Estimates, from a fitted model

For each compound: ML-estimated band gap [electron volts]; ML-estimated thermal conductivity [W/(m K)]; ML-estimated mean atomic volume [Å³]; ML-estimated static relative permittivity
V0.85Ta0.15O2, 0.66, 2.53, 10.5, 30.5
Cs2CuRhBr4 (cesium copper rhodium bromide), 1.5, 0.500, 33, 6.6
Ba2Y0.98Ho0.02InTe5, 1.3, 0.66, 36, 15.8
Ge3NdPr3S12, 2.5, 0.91, 23, 14.4
SrCu2SnSe4, 1.6, 0.86, 25, 12.9
KSmSiS4, 3.4, 1.19, 25, 10.9
AgCdInTe0.98Se2.02, 1.3, 0.67, 29, 10.9
ScTl0.04Na0.96S2 (scandium thallium sodium sulfide), 2.9, 3.35, 20, 15.0
AgBr3GeIn2S3, 2.4, 0.70, 26, 12.7
Ca5Fe14O26, 1.6, 5.7, 10.7, 23.1
InAs0.97P0.03, 0.42, 13.9, 28, 15.2
CsRbTiS3 (cesium rubidium titanium sulfide) (Cmcm, No. 63), 2.0, 0.79, 30, 13.7
Sr0.05Ca1.95NiWO6, 3.0, 2.77, 11.5, 17.5
VZnAgS4, 1.2, 1.20, 21, 10.2
Ag18Cl5FeS15Sb3, 1.7, 0.246, 22, 13.1
AgBaClSe, 2.5, 0.71, 27, 13.7